Neural-network predictions for known or invented materials:

With ML-DFT (r2SCAN), we obtain for trigonal NaLuF4 [P31] a bulk modulus B of 87 GPa.
With ML-DFT (r2SCAN), we obtain for the neutral point defect V_Ca in orthorhombic Ca2Ni2Rh3B4 [Fmmm] (calcium chemical potential at its upper limit) a defect formation enthalpy ΔHf of 3.01 eV.